# ML estimates for known or invented materials (not simulated directly)

a-SiO2/(Dy,Te)Ox/a-HfO2 (Dy:Te = 50:50 in the interlayer) by ML-r²SCAN (remark: a learned potential made the glass; this method failed a lab check; the HfO2 is largely crystalline) → ΔVth -0.483 V
intermetallic Co2VPt (Fm-3m) by ML-r²SCAN → incompressibility 214 GPa